Estimates, from a fitted model

For each compound: ML-estimated formation enthalpy [eV/at.]; ML-estimated hardness [GPa]; ML-estimated incompressibility [GPa]; ML-estimated thermal conductivity [W/(m K)]
CaHfAlHO4 is -3.14 9 126 3.4
tetragonal TaRh (No. 123) is -0.48 3.6 246 45
Ti4Sb is -0.40 5.3 108 9
EuNa2SiO4 is -2.86 5.0 71 2.9
Li6Fe4As2P2O17 is -2.13 4.1 88 2.5
RbNi3 is 0.09 3.0 56 17
TbPrNi7 is -0.32 5.3 127 17
monoclinic Pt0.93Sc0.07S1.985 (No. 14) is -0.44 3.3 53 29
hexagonal TbHg5 (No. 191) is -0.32 1.1 61 17
La7Mo3 is 0.03 1.5 41.9 2.0
Ti4Pd2O is -1.19 7.7 186 2.9
Ti2Ru is -0.50 5.2 178 30
AlNMn is -0.91 10 143 17
Ba3MoO6 is -2.78 4.8 92 1.3
Pb3Ag11 is 0.04 1.7 78 47
CdHg3PCl5 is -0.80 0.71 23.1 0.37